Properties predicted by machine learning for possibly hypothetical materials

Calculations on Ca7H12Cl2 (P-3m1) with ML-r²SCAN yield a hole mass of 0.85 m_e.
With ML-r²SCAN, we obtain for Rb3Na4MnP3 (I-4) a hole mass of 4.8 m_e.
With ML-r²SCAN, we obtain for MoAgPC6O6F6 (No. 161) a hole mass of 12.9 m_e.
With ML-r²SCAN, we obtain for ScDyLa2O6 (No. 161) a hole mass of 2.02 m_e.
Calculations on MnCoRbCl6 (No. 1) with ML-r2SCAN+U+rVV10 yield a hole mass of 6.4 m_e.
Calculations on Cr2Mg3S6 (No. 163) with ML-r²SCAN yield a hole mass of 2.09 m_e.
With ML-r2SCAN+rVV10, we obtain for RbIn4Br5 (P-62m) a hole mass of 0.73 m_e.
Calculations on ordered Ba0.5Sr0.5HfV2O8 (No. 12) with ML-r²SCAN yield a hole mass of 4.3 m_e.
Calculations on PdBi2NaO6 (No. 146) with ML-r2SCAN+U yield a hole mass of 4.7 m_e.
Calculations on VScLa2S6 (No. 14) with ML-r²SCAN yield a hole mass of 4.4 m_e.
With ML-r²SCAN, we obtain for Ba2GaPuO6 (P-1) a hole mass of 7.0 m_e.
With ML-r2SCAN+rVV10, we obtain for ZnSnSbP (Pc) a hole mass of 0.257 m_e.
With ML-r2SCAN+rVV10, we obtain for GdRbP2S7 (No. 5) a hole mass of 2.02 m_e.
With ML-r2SCAN+U, we obtain for Ca8O23 (No. 227) a hole mass of 6.6 m_e.
With ML-r2SCAN+rVV10, we obtain for C9H16DyNaO9 (No. 2) a hole mass of 9.8 m_e.
With ML-r2SCAN+rVV10, we obtain for PaSr2K3Te6 (No. 12) a hole mass of 2.17 m_e.